All values below are estimates from a machine-learned model of what the named method would give, not calculations or measurements. Some random noise has been added.

ML-estimated r²SCAN | a single C interstitial in the interfacial region of a-TiZrO4/Ge (001) (remark: an idealized interface; a learned potential made the glass) | interfacial segregation energy (energy at the preferred interface site, taking the semiconductor interior as zero) | about -2.39 eV
When substitutional Se on the O site neighboring substitutional C on the O site in sinoite (disilicon dinitride oxide) is treated with ML-estimated HSE06, the binding energy of the complex (neutral defects, positive means attraction) is about -0.1 eV.
With exchange and correlation described by ML-estimated HSE06, the binding energy of the complex (isolated defects minus complex) for neutral defects for the Sr_Si-Mn_Ge associate in zincblende SiGe (F-43m, ordered mixed crystal) is 1.87 eV.
Within the ML-estimated r²SCAN approximation, the segregation energy (dopant energy at the best interface site minus that inside the semiconductor) for Pb on SiGe (110) with one Al atom in place of a host Si atom at the interface (remark: an idealized interface) takes the value -0.7 eV.
The entry for an added N atom on top of the layer and the C adatom in adjacent positions in the single-layer MoS2 lattice records the ML-estimated HSE06 binding energy (drop in energy from two distant neutral defects to one neutral pair) as about 2.2 eV.
If you need the binding energy (neutral pair from neutral constituents, isolated defects minus complex) for Ta_i–V_O in C-type yttrium(III) oxide, ML-estimated HSE06 gives 2.14 eV.
